Formula & Space group & Theory & Remark & Result \\
\hline
GdMoO$_6$Sb$_2$ & Cmm2 & ML-r²SCAN+U & - & magnetic moment per atom 0.001 μ_B/atom \\
VNiB4 & Pbam & ML-r2SCAN & - & interband contribution to ε$_2$ at 3 eV 13.5 \\
B$_2$Bi$_2$O$_{18}$Sr$_3$W$_3$ & I4$_1$/a & ML-r2SCAN & - & below-bandgap Fresnel reflectance 0.117 \\
cubic RuS$_2$(100)/cubic Li$_2$Te(111) & - & ML-r²SCAN+rVV10 & - & interface dipole Δ 1.39 eV \\
Mn$_3$O$_{14}$P$_2$SbTl$_2$ & I-4m2 & ML-r²SCAN+U & - & DOS effective mass m*$_{DOS}$ (holes) 5.5 m₀ \\
CrPd$_3$Zr$_2$ & Ima2 & ML-r2SCAN & - & interband contribution to ε$_2$ at 1.5 eV 27.8 \\
Cs$_3$Ge$_5$NbTe$_8$ & Fmmm & ML-r²SCAN and r²SCAN+rVV10 & - & electronic polarizability volume 85 Å³ per formula unit \\
Ag$_6$BaSn$_6$ & Immm & ML-r2SCAN & - & Young's modulus E 56 GPa \\
CaPdSn & P2$_1$/c & ML-r2SCAN & - & interband contribution to ε$_2$ at 0.75 eV 42.7 \\
Cu$_4$Sr$_3$Zn$_2$ & C2/m & ML-r2SCAN & - & Pugh's ratio B/G 2.50 \\
BaIrNiPd & R3m & ML-r2SCAN & - & optical dielectric constant (imaginary part, 633 nm) 18.3 \\
amorphous (SiO$_2$)$_{0.59}$(SrO)$_{0.3}$(MgO)$_{0.11}$ & - & ML-r²SCAN+rVV10 & a learned potential made the glass & avg. bond length 2.070 Å \\
Y5CuTe4 & I4/mmm & ML-r²SCAN+rVV10 & - & optical dielectric constant (real part, 633 nm) 2.2 \\
Sr2Pd & Pnnm & ML-r2SCAN & - & interband contribution to ε$_2$ at 2 eV 8.1 \\
CrO$_7$SbSr$_3$ & I4mm & ML-r²SCAN+U shifted to the HSE06 gap & - & coefficient of direct absorption for 589 nm light 0.0 per μm \\